# ML estimates for real and hypothetical materials

Task: estimate the ML-r2SCAN result for Cu2PdTi [Pmmn].
Answer: reflectance (λ = 650 nm) 54.0 %

Q: What does ML-r2SCAN give for Fe7Zr2 [Pnnm]?
A: The real dielectric function ε1(633 nm) is -1.7.

Q: What does ML-HSE06 give for CaAl2SiS6 [P1]?
A: The real part of the refractive index is 2.11.

Task: estimate the ML-r2SCAN result for Ca2BaGe4 [Immm].
Answer: C66 37.3 GPa

Q: What does ML-r2SCAN give for KTcO4 [I41/a]?
A: The electron polaron mass is 10.3 mₑ.

Task: estimate the ML-r2SCAN result for Ga3Ti4Hf2C3 [C2/c].
Answer: crystal density 7.62 g cm⁻³

Task: estimate the ML-r2SCAN+rVV10 result for MgK6Se4 [P63mc].
Answer: universal anisotropy 0.198

Q: What does ML-r2SCAN give for GaSiMo2 [Pm-3m]?
A: The spin polarization at the Fermi level is -7 %.

Task: estimate the ML-r2SCAN with HSE06 band edges result for PdSn4 on 4H-SiC(0001) (remark: this method failed a lab check).
Answer: ΦBp 1.75 eV

Task: estimate the ML-r2SCAN result for Sr2GaCu2Sn3Ir2 [Pmmm].
Answer: transverse contraction ratio 0.309

Q: What does ML-r2SCAN give for W4PdZr [F-43m]?
A: The imaginary part of the interband dielectric function at 5 eV is 14.8.

Q: What does ML-r2SCAN give for YSi5 [P-1]?
A: The net magnetic moment μ is 0.000 μB per atom.

Task: estimate the ML-r2SCAN result for Mn3AgBa4 [Pmm2].
Answer: C12 12 GPa

Task: estimate the ML-r2SCAN+rVV10 with HSE06 band edges result for S_Se in SnBeAg2SeS3 [Cm] (under the most favorable growth conditions for the defect) (remark: further charges may be stable).
Answer: formation energy E_f of the defect with charge 0 for a Fermi level at the top of the valence band -0.03 eV

Q: What does ML-r2SCAN give for Y3LaSr12O22 [P21]?
A: The me* (DOS) is 4.3 mₑ.

Q: What does ML-r2SCAN with HSE06 band edges give for a TiTe/β-Ga2O3 (001) stack (remark: this method failed a lab check)?
A: The ΦBp is 4.44 eV.